Estimates, from a fitted model

For each compound: ML-estimated static dielectric constant; ML-estimated shear modulus [GPa]
FeSm2Te4: 25.5, 24
K$_6$Sn$_2$W$_3$SO$_{17}$: 14.4, 30
YBaO3: 24.2, 56
Tb4Zr3O12: 24.2, 90
K$_{1.79}$Rb$_{0.21}$MoO$_4$ (potassium rubidium molybdenum oxide) (Fd$\bar{3}$m): 6.1, 14
PO2F: 4.01, 11
NaLaP$_2$H$_4$TiO$_7$ (P2$_1$/c): 9.5, 27
Ba$_3$LaTa$_3$Te$_{12}$ (barium lanthanum tantalum telluride): 24.8, 16
Ba$_{0.34}$Sr$_{0.66}$TiO$_3$ (barium strontium titanium oxide): 620, 90
AuFeO$_3$ (gold iron oxide): 14.8, 54
BeLaSiSe$_4$(SeH): 11.6, 21
Sc4Ge3O12: 11.1, 70
KLaMo$_2$Se$_8$ (potassium lanthanum molybdenum selenide): 12.2, 11
Ca2TiCl2O3: 12.0, 27
Sr2ZnGe2O6.9S0.1: 8.9, 37
LaSmS$_3$ (lanthanum samarium sulfide): 21.1, 35